Task: estimate the ML-DFT (r2SCAN) result for amorphous Si78C10N12 at 2.484 g/cm³ (remark: a learned potential made the glass).
Answer: static dielectric constant 17.1